Q: What does ML-r²SCAN and r²SCAN+rVV10 give for KErTe$_2$ (R-3m, no. 166)?
A: The low-frequency dielectric constant is 12.

Q: What does ML-r2SCAN give for BaMg$_2$As$_2$ (P-3m1, no. 164)?
A: The low-frequency dielectric constant is 14.

Task: estimate the ML-r²SCAN+rVV10 result for YGaO3 (P63cm).
Answer: low-frequency dielectric constant 13

Task: estimate the ML-r²SCAN and r²SCAN+rVV10 result for CdMgSe$_2$ (Pna2$_1$, no. 33).
Answer: low-frequency dielectric constant 8

Q: What does ML-r²SCAN and r²SCAN+rVV10 give for Si15C13O4 (I-4m2)?
A: The low-frequency dielectric constant is 9.

Task: estimate the ML-r2SCAN result for Cs3ZrTaTiO9 (P1).
Answer: low-frequency dielectric constant 12

Q: What does ML-r²SCAN and r²SCAN+rVV10 give for CaAl$_2$Te$_3$Se (I4mm, no. 107)?
A: The low-frequency dielectric constant is 12.

Q: What does ML-r2SCAN give for Zn$_2$HfO$_4$ (Pmn2$_1$, no. 31)?
A: The low-frequency dielectric constant is 16.

Q: What does ML-r²SCAN+U and HSE06 give for RuV$_3$O$_9$ (Cc, no. 9)?
A: The low-frequency dielectric constant is 12.

Q: What does ML-r²SCAN and r²SCAN+rVV10 give for K$_2$S$_2$ (P-62m, no. 189)?
A: The low-frequency dielectric constant is 5.1.

Task: estimate the ML-r²SCANh result for (H$_3$O)NO$_3$ (R3, no. 146).
Answer: low-frequency dielectric constant 4.4

Q: What does ML-r²SCAN and r²SCAN+rVV10 give for Na$_4$RaSb$_2$ (R-3m, no. 166)?
A: The low-frequency dielectric constant is 15.